To the reader: each result here is what a machine-learned model estimates the named functional would give, not a calculation or measurement. Some random noise has been added.

The estimated DFT (r2SCAN) data give the energy of segregation (dopant at the optimal interface site minus dopant in the semiconductor) for a single chlorine interstitial located at the Si(001)/HfH2 boundary (remark: an idealized interface) as -2.43 eV.
According to estimated DFT (r2SCAN), the segregation energy per dopant atom for boron on a host lattice site at the interface of Si(001) with an overlayer of Pt3Sn (remark: an idealized interface) equals -0.2 eV.
The table lists the estimated DFT (r2SCAN) segregation energy (energy change on moving the dopant from inside the semiconductor to its most stable interface site) for an interstitial aluminum atom sitting between the La film and the SiGe(001) surface (remark: an idealized interface) as about -2.40 eV.
For one sodium atom in an interstitial position at the boundary between SiGe3(001) and a film of a-Al0.7Ca0.3O1.35 (remark: an idealized interface; a learned potential made the glass), estimated DFT (r2SCAN) gives the segregation energy (dopant energy at the best interface site minus that inside the semiconductor) as -2.3 eV.
Checked the estimated DFT (r2SCAN) dopant segregation energy (positive if the dopant prefers the semiconductor interior to every interface site) for Pb on Si(111) with interstitial scandium at the interface (remark: an idealized interface) and got -2.8 eV.
Question: For boron substituting for Ge placed at the ErAs-on-Ge(110) interface (remark: an idealized interface), what is the interfacial dopant segregation energy in estimated DFT (r2SCAN)? Answer: -1.13 eV.
Q: What is the estimated DFT (r2SCAN) solute segregation energy (energy with the dopant at its preferred interface site less that with it in the semiconductor) for Ni2In (relaxed from COD 7063465) on Ge(110) with an interstitial oxygen atom at the interface (remark: an idealized interface)? A: -1.6 eV.
With the estimated DFT (r2SCAN) functional, the segregation energy (best interface site versus semiconductor bulk, negative values favour pile-up) for cobalt at an interstitial site at the buried interface of Ni3Ge-covered Si(001) (remark: an idealized interface) works out to -2.26 eV.
The predicted minimum segregation energy (interface minus semiconductor interior, at the most favourable site) for iron at an interstitial site at the Ge(111) face beneath a layer of Bi (arsenic type) (remark: an idealized interface), using estimated DFT (r2SCAN), is about -1.1 eV.
The segregation energy (best interface site versus semiconductor bulk, negative values favour pile-up) that estimated DFT (r2SCAN) assigns to a single platinum interstitial at the junction of PtGe and Si(111) (remark: an idealized interface) is -1.5 eV.
The estimated DFT (r2SCAN) functional places the dopant segregation energy (best interface site relative to the semiconductor interior, negative if the interface is preferred) for one tantalum atom in an interstitial position at the buried interface of ScB2-covered Ge(001) (remark: an idealized interface) at -2.28 eV.
Going by estimated DFT (r2SCAN), the segregation energy (best interface site versus semiconductor bulk, negative values favour pile-up) for an extra lithium atom between lattice sites at an interface site in the Zr3In (relaxed from COD 1539279)/Si(001) stack (remark: an idealized interface) should be -0.57 eV.
